All results below come from a machine-learned surrogate that estimates what the named method would give; none is a calculation or measurement. Some random noise has been added.

Evaluating the neutral binding energy (referenced to the two isolated neutral defects, positive if pairing is favoured) for a single Mo interstitial directly beside Se substituting for O in monoclinic HfO2 with surrogate HSE06 gives about 0.8 eV.
The surrogate HSE06 prediction for the defect binding energy (pair and separate parts all uncharged, positive means bound) of a defect pair in In2O3 with one Mn atom in an interstitial position next to W on the In sublattice is 0.41 eV.
Result for substitutional In on the Ge site at the Ge(001) face beneath a layer of Mo3Ge (remark: an idealized interface), surrogate r2SCAN level, segregation energy per dopant atom: -1.0 eV.
The surrogate r2SCAN data give the minimum segregation energy (interface minus semiconductor interior, at the most favourable site) for an extra F atom between lattice sites at the buried interface of NiGe-covered Si(001) (remark: an idealized interface) as -1.2 eV.
For the relaxed work of adhesion of O-ended delafossite-type PdCoO2(0001) coated with Rh(111), with an amount of S equivalent to 3/4 ML at the boundary (remark: not checked against measurements), surrogate r2SCAN yields 0.1 J/m².
The surrogate r2SCAN+rVV10 number for the relaxed separation work of the Na(110)/TiO2-ended cubic perovskite-type SrTiO3(001) stack with 3/4 ML of H between the layers (remark: this method failed a lab check: a work of adhesion's change between two substrates) is 1.3 J/m².
Q: What is the surrogate HSE06 pairing energy (isolated neutral defects minus neutral pair, positive if bound) for HfZrO4 (Pc) with a vacancy on the Zr sublattice sitting right next to the Ga_Hf substitutional defect? A: about 0.82 eV.
